# Machine-learning estimates for possibly hypothetical materials

formula & space group & functional & predicted smallest direct gap [eV] \\
\hline
pyrochlore Hg2Nb2O7 & - & ML-r2SCANh & 2.26 \\
Sr2Ca2Si3C & Pna21 & ML-hybrid DFT (HSE06) & 0.77 \\
CsZn2NpI8 & R-3 & ML-r2SCAN+rVV10 & 1.88 \\
K3Rb2UO6 & C2/m & ML-DFT (r2SCAN) & 1.86 \\
Sc10H14N8O2 & P-1 & ML-hybrid DFT (HSE06) & 3.08 \\
TlMg4YSe6 & I41/amd & ML-hybrid DFT (HSE06) & 2.22 \\
C16H28Se2O16S2 & P-1 & ML-r2SCAN+rVV10 & 3.78 \\
NaAgHgF4 & Imma & ML-DFT (r2SCAN) & 1.17 \\
Ce3Pu3Mg2Tl4O24 & P-1 & ML-r2SCAN+U & 1.52 \\
LuAl7Te16O44 & P1 & ML-r2SCAN+U & 3.41 \\
KYbCu2F8 & I422 & ML-hybrid DFT (HSE06) & 5.01 \\
Rb2LiVCl6 & R3 & ML-hybrid DFT (HSE06) & 3.07 \\
TlScTe2S7 & C2 & ML-hybrid DFT (HSE06) & 2.05 \\
Co2V3O8 & Cccm & ML-r2SCAN+U & 1.14 \\
BeSi2C3 & P63/mmc & ML-HSE06+D3 & 2.60 \\
Bi3Mg2Nb3O14 & R-3m & ML-DFT (r2SCAN) & 2.62 \\